Output of a DFT surrogate for real and hypothetical materials (not calculations):

With ML-DFT-r2SCAN, we obtain for Re$_{28}$Mo$_4$Os$_8$C$_7$N in P$\bar{3}$m1 a B$_0$ of 367 GPa.

With ML-DFT-r2SCAN, we obtain for NbIr in contact with Ga$_2$AsSb(001) a γ$_{int}$ of 0.91 J/m².

Calculations on the BaO-terminated BaTiO$_3$(001) (cubic perovskite type)–Cr(110) interface with ML-r²SCAN+rVV10 (remark: this method failed a lab check) yield a work of separation W$_{sep}$ of 0.84 J/m².

With ML-DFT-r2SCAN, we obtain for Mn16Cu3Si2Ge3 in P63mc a ΔH$_f$ of -0.13 eV/atom.

With ML-r²SCAN+rVV10, we obtain for Sr3BiP in Pm-3m a hole effective mass of 0.317 mₑ.

Calculations on KNa$_2$Ga$_3$O$_6$ in Ima2 with ML-DFT-r2SCAN yield a shear modulus of elasticity of 36.5 GPa.

With ML-r²SCAN with HSE06 band edges, we obtain for ScNiSi in contact with N-terminated diamond(001) (remark: this method failed a lab check) a barrier height Φ$_{Bn}$ of 3.49 eV.

Calculations on Ni$_2$SiP (210) in Pnma with ML-DFT-r2SCAN yield an E$_{surf}$ of 1.24 J/m².